According to ML-HSE, a substitutional O impurity at the F site in ZrF4 (space group P21/c) (remark: further charges may be stable) has an acceptor level (0/-1) above Ev of 3.6 eV.

According to ML-r²SCAN with HSE06 band edges, a P vacancy defect in GaAlP2 (space group R3m) (remark: further charges may be stable) has an acceptor level (0/-1) above Ev of 1.4 eV.

At the ML-HSE level, a substitutional Si impurity at the B site in Li3BS3 (space group Pnma) (remark: further charges may be stable) shows an acceptor level (0/-1) above Ev of 2.8 eV.

At the ML-r²SCAN with HSE06 band edges level, a substitutional N impurity at the Se site in GaZn2CuSe4 (space group I-42m) (remark: further charges may be stable) shows an acceptor level (0/-1) above Ev of 0.2 eV.

According to ML-r²SCAN+rVV10 with HSE06 band edges, Sn vacancy in TlSn2Br5 (space group I4/mcm) (remark: further charges may be stable) has an acceptor level (0/-1) above Ev of 0.7 eV.

According to ML-r²SCAN with HSE06 band edges, Ni on Zn's site in Hg2ZnAs2 (space group P212121) (remark: further charges may be stable) has an acceptor level (0/-1) above Ev of 0.1 eV.

At the ML-r²SCAN+rVV10 with HSE06 band edges level, a substitutional vanadium impurity at the Zn site in defect chalcopyrite In2ZnTe4 (remark: further charges may be stable) shows an acceptor level (0/-1) above Ev of 1.8 eV.

According to ML-HSE, a substitutional N impurity at the O site in Al2Mg13O16 (space group R-3m) (remark: further charges may be stable) has an acceptor level (0/-1) above Ev of 2.3 eV.

At the ML-r²SCAN+rVV10 with HSE06 band edges level, a substitutional Mg impurity at the In site in InNaK2As2 (space group Cmce) (remark: further charges may be stable) shows an acceptor level (0/-1) above Ev of 0.2 eV.

At the ML-DD-RSH-CAM level, a substitutional Li impurity at the Ca site in TiZrCa2Si2O10 (space group P-1) (remark: further charges may be stable) shows an acceptor level (0/-1) above Ev of 2.4 eV.

According to ML-HSE, W on Ta's site in TlTaS3 (space group Pnma) (remark: further charges may be stable) has an acceptor level (0/-1) above Ev of 1.0 eV.

At the ML-DD-RSH-CAM level, a Ga-on-Te antisite defect in Ga2CaTe4 (space group P4/nbm) (remark: further charges may be stable) shows an acceptor level (0/-1) above Ev of 1.2 eV.

At the ML-r²SCAN with HSE06 band edges level, interstitial S in ZnS (space group P42/mnm) (remark: further charges may be stable) shows an acceptor level (0/-1) above Ev of 2.5 eV.

At the ML-r²SCAN with HSE06 band edges level, a F vacancy defect in IrYF6 (space group R-3) (remark: further charges may be stable) shows an acceptor level (0/-1) above Ev of 2.4 eV.

According to ML-HSE, Zn on Al's site in CdAlF5 (space group C2/c) (remark: further charges may be stable) has an acceptor level (0/-1) above Ev of 1.6 eV.

At the ML-r²SCAN with HSE06 band edges level, a C self-interstitial in Al3BC3 (space group Pnma) (remark: further charges may be stable) shows an acceptor level (0/-1) above Ev of 1.5 eV.

At the ML-HSE level, Cu vacancy in CaCuAs (space group P4/nmm) (remark: further charges may be stable) shows an acceptor level (0/-1) above Ev of 0.0 eV.

At the ML-r²SCAN with HSE06 band edges level, a substitutional N impurity at the O site in Li4SeO5 (space group P41212) (remark: further charges may be stable) shows an acceptor level (0/-1) above Ev of 2.7 eV.

According to ML-HSE, a substitutional Nb impurity at the Ti site in SnTiO4 (space group I41md) (remark: further charges may be stable) has an acceptor level (0/-1) above Ev of 3.6 eV.

At the ML-r²SCAN+rVV10 with HSE06 band edges level, Ti on Al's site in Ba2SrMg2Al2As8 (space group C2/m) (remark: further charges may be stable) shows an acceptor level (0/-1) above Ev of 0.9 eV.

According to ML-HSE, a substitutional Ge impurity at the Sb site in GaPt2Zr2Sb (space group I-42d) (remark: further charges may be stable) has an acceptor level (0/-1) above Ev of 0.0 eV.

According to ML-r²SCAN+rVV10 with HSE06 band edges, Pt vacancy in Pt31SnS32 (space group Imm2) (remark: further charges may be stable) has an acceptor level (0/-1) above Ev of 0.3 eV.

According to ML-DD-RSH-CAM, a Ca vacancy defect in GaCaPS (space group R3m) (remark: further charges may be stable) has an acceptor level (0/-1) above Ev of 0.6 eV.

According to ML-r²SCAN with HSE06 band edges, a substitutional N impurity at the O site in Sr2SiO4 (space group I4/mmm) (remark: further charges may be stable) has an acceptor level (0/-1) above Ev of 2.3 eV.

At the ML-r²SCAN with HSE06 band edges level, a substitutional N impurity at the O site in PtLa2BaO5 (space group P4/mbm) (remark: further charges may be stable) shows an acceptor level (0/-1) above Ev of 1.5 eV.

At the ML-r²SCAN with HSE06 band edges level, O vacancy in KCd(NO2)3 (space group R3) (remark: further charges may be stable) shows an acceptor level (0/-1) above Ev of 3.7 eV.

At the ML-r²SCAN+rVV10 with HSE06 band edges level, Te on S's site in Ge3As2S8 (space group P-3m1) (remark: further charges may be stable) shows an acceptor level (0/-1) above Ev of 1.6 eV.

According to ML-HSE, a substitutional Au impurity at the Hf site in HfS2 (space group P-3m1) (remark: further charges may be stable) has an acceptor level (0/-1) above Ev of 0.6 eV.

At the ML-r²SCAN with HSE06 band edges level, S vacancy in RbSCN (space group Pnma) (remark: further charges may be stable) shows an acceptor level (0/-1) above Ev of 4.7 eV.

According to ML-r²SCAN+rVV10 with HSE06 band edges, As on Se's site in Ba2P2Se6 (space group P21/c) (remark: further charges may be stable) has an acceptor level (0/-1) above Ev of 1.4 eV.

According to ML-r²SCAN+rVV10 with HSE06 band edges, a vanadium vacancy defect in VCu3Te4 (space group P-43m) (remark: further charges may be stable) has an acceptor level (0/-1) above Ev of 0.4 eV.

At the ML-r²SCAN with HSE06 band edges level, a substitutional Ti impurity at the Nb site in NbCu3S4 (space group P-43m) (remark: further charges may be stable) shows an acceptor level (0/-1) above Ev of 0.4 eV.